Neural-network predictions for possibly hypothetical materials (not calculations).

We ran ML-r²SCAN on the (001) face of Be₂CdMgS₄ (space group I-42m) (from the bulk band edges) and found that its ionization potential is 6.18 eV. We ran ML-r²SCAN on the (40-1) face of BiF₆H (space group C2) (from the bulk band edges) and found that its ionization potential is 10.76 eV. We ran ML-HSE06 on the (010) face of KS₉ (space group C2) (from the bulk band edges) and found that its ionization potential is 5.78 eV. When the (001) face of Mn₃O₆Sc (space group P-1) (from the bulk band edges) is calculated with ML-r²SCAN, the ionization potential is 5.23 eV. When the (301) surface of Na2CaYAl3O8 (space group Pnma) (from the bulk band edges) is calculated with ML-HSE06, the ionization potential is 6.82 eV. We ran ML-r2SCAN+rVV10 on the (001) face of Cl₆Pb₂Pd (space group P2₁/c) (from the bulk band edges) and found that its ionization potential is 6.69 eV. We ran ML-HSE06 on the (011) face of Ba₂CuO₈P₂ (space group P2₁/c) (from the bulk band edges) and found that its ionization potential is 6.03 eV. When the (112) face of CaNa₂O₂ (space group I-42d) (from the bulk band edges) is calculated with ML-HSE06, the ionization potential is 3.93 eV.